Estimates for ideal, clean interfaces

| compound | method | ideal work of separation [J/m2] |
|---|---|---|
| Co (100) (Fm-3m)/Mo3Al2C (100) (P4_132) junction | ML-predicted r2SCAN+rVV10 | 4.5 |